Approximate values from a learned model for materials that may not exist (not first-principles results):

Compound  Symmetry  Functional  Estimated bandgap [eV]
GeS  Pnma  ML-vdW-DF-cx  0.99